Crystal  Symmetry  Case  Theory  Remark  Result
Mg2Sn3O8  P63mc  interstitial H  an ML model of the study of a defect (r2SCAN, against HSE06's band edges)  further charges may be stable  defect formation enthalpy at mid-gap E_F under the growth conditions most favourable to the defect -0.55 eV
glassy Y-doped SiO2 (24 cation % Y)  -  -  an ML model of a learned potential  -  ρ_mass 2.88 g cm⁻³
CuZnMnSiO6  Cmce, orthorhombic  -  ML-r2SCAN+U  -  effective mass of a hole (m*_h) 4.6 m_0
HfMoSi2N5  R3m, rhombohedral  -  ML-r2SCAN  -  ΔH_f -1.20 eV/atom
glassy Zn-Al-Sn-O (cation ratio Zn:Al:Sn = 44:38:18)  -  -  ML-r2SCAN+rVV10  a learned potential made the glass  elastic modulus (E) 120 GPa
cubic ScSe (100) on top of tetragonal AgAlS2 (110)  -  -  ML-r2SCAN+rVV10  this method failed a lab check  work of interfacial separation 0.88 J/m^2
B6O  R-3m, rhombohedral  As-on-O substitution  ML-r2SCAN with HSE06 band edges  further charges may be stable  (+/0) donor level above the valence band 1.11 eV
CdNiS2  I-42d  (102) surface, from the bulk band edges  ML-r2SCAN  -  valence band maximum below the vacuum level 5.77 eV
Ca4Pb2Bi  I-42d, tetragonal  (103) slab  ML-RPBE  -  DFT-RPBE adsorption energy E_ads of H -0.13 eV
CaZnCo2H2Pt2O10  P-1, triclinic  -  ML-r2SCAN+U and HSE06  -  ε(0) 11.2
YNiAg3  Pnma, orthorhombic  (100) slab  ML-r2SCAN  -  electron work function 3.88 eV
BaSi/AlGaSb2 (110)  -  -  ML-r2SCAN with HSE06 band edges  this method failed a lab check  Schottky barrier Φ_n 0.38 eV
monoclinic Gd2Mo3O12  -  neutral vacancy on the O sublattice, O-rich regime  ML-r2SCAN  -  formation energy E_f 4.33 eV
GaRu3  Pnma, orthorhombic  (100) slab  ML-RPBE  -  DFT-RPBE adsorption energy E_ads of H -0.39 eV
Y0.7Ti0.3O1.7 deposited on GaN  -  -  ML-r2SCAN with hybrid band edges  a learned potential made the glass; this method failed a lab check  electron barrier height 1.31 eV
W solute in Ta at 450 K  -  -  ML-r2SCAN  -  grain boundary segregation free energy -0.16 eV
LiRaN  P213  -  ML-r2SCAN  -  effective mass of a hole (m*_h) 2.26 m_0
AlAs1−xSbx (x = 0.75)/AlxGa1−xSb (x = 0.4375) (substrate: InAs0.75Sb0.25(001))  -  -  ML-HSE06 + spin-orbit coupling  this method failed a lab check  conduction band offset ΔE_c (positive if lower in AlAs0.25Sb0.75) 0.05 eV
Fe8Pt16Ge23Ga  P1, triclinic  (100) slab  ML-RPBE  -  DFT-RPBE adsorption energy E_ads of O 0.34 eV
In3Re/Al2O3 gate stack  -  -  ML-r2SCAN  a learned potential made the glass; this method failed a lab check  Φ_m,eff 4.02 eV
ZnIn4Se7  Pmn21, orthorhombic  temperature: 300  ML-r2SCAN  -  κ_L (avg., isotopically pure, 300 K, r2SCAN-BTE) 1.35 W/(m K)
GaAs1−xPx (x = 0.5625)/GaAs0.5P0.375Sb0.125 (substrate: AlAs0.3125P0.6875(001))  -  -  ML-HSE06 + spin-orbit coupling  this method failed a lab check  conduction band offset ΔE_c (positive if lower in GaAs0.4375P0.5625) -0.08 eV
Hf4FePt6Au3  P4/mbm  -  ML-PBEsol + spin-orbit coupling  -  electrical resistivity at 300 K 35.6 uOhm cm
Y4B3  Pmmm, orthorhombic  -  ML-r2SCAN  -  ΔH_f -0.35 eV/atom